Predictions of a model fitted to DFT for materials that may not exist:

ML-r²SCAN+rVV10 run on ZrSiS/1L phosphorene contact finished: work of separation without relaxation = 0.31 J m⁻²
ML-r2SCAN run on Y3MgZr4Si2Pt7Au2 (C2) finished: ω_p = 2.30 eV
ML-r2SCAN run on orthorhombic Sc3Sn11 (Immm, No. 71) finished: ω_p = 4.32 eV
ML-r2SCAN run on amorphous SiO2/HfO2 with a mixed-oxide dipole layer (75% Ho, 25% Li) (remark: a learned potential made the glass; this method failed a lab check; the HfO2 is largely crystalline) finished: Vth change = -0.540 V